Estimates, from a fitted model

ML-estimated band gap [electron volts]:
Al$_4$InSbTe$_9$ = 1.13
tetragonal SrGa$_2$S$_4$ (strontium thiogallate) (No. 140) = 3.92
Sn0.997Se0.92Te0.08 = 0.73
orthorhombic CrSb$_{0.06}$P$_{0.94}$O$_4$ (No. 63) = 3.42
Pt$_{0.485}$Fe$_{0.485}$S$_2$ = 0.72
Cs$_{1.6}$Rb$_{0.4}$WCl$_6$ = 1.76
Ce8Ga2Te15 (I41cd) = 0.91
Li$_6$Mg$_3$Na$_3$P$_5$ = 2.20
Sm$_3$Fe$_{0.08}$B$_{0.92}$Se$_3$O$_3$ = 1.70
KEuSi$_{0.7}$Ge$_{0.3}$S$_4$ = 1.75
BH$_4$C$_6$S$_2$Cl = 3.10
BaO$_4$Pd$_3$ = 0.41
Ge$_2$N$_2$O$_2$Sr = 3.86
Li$_{0.58}$Cu$_{1.42}$ZnBaS$_4$ = 1.61
Cr$_3$O$_{16}$Rb$_2$Se$_3$ = 1.95
Hf$_{0.9}$Ti$_{0.1}$Se$_2$ = 0.86
Br$_6$Rb$_2$Zr = 3.41
Cu12As4S12.25Se0.75 = 1.68
Mg$_{0.37}$Mn$_{0.63}$GeN$_2$ = 2.71
AsNb$_2$Rb$_3$S$_{11}$ = 2.04
Bi$_2$Te$_{0.67}$S$_{2.33}$ = 0.42
LiYbS$_2$ (lithium ytterbium sulfide) = 2.70
BCaFeO$_4$ = 2.39
Hg$_2$PbS$_4$ = 1.75
Nd0.05InSb0.95Te3 (P21/m) = 0.44
BiLaSe$_3$ = 0.43
BiGaNi$_2$O$_5$ = 2.49
LiO$_2$Sm = 5.35
K3.96Tl0.04OsO4 = 0.91
ClO$_2$SbSn = 2.61
In$_{0.03}$Ga$_{0.97}$Se = 2.06
Cs2K2Te0.6W0.4O5 = 3.57